Machine-learning estimates, not calculations

## monoclinic HfO2 [P21/c], Ti on Hf's site next to W on Hf's site
ML-predicted hybrid DFT (HSE06) results
binding energy (positive if they attract) (Ti_Hf(-1) + W_Hf(-1) → Ti_Hf–W_Hf(-2)): -0.13 eV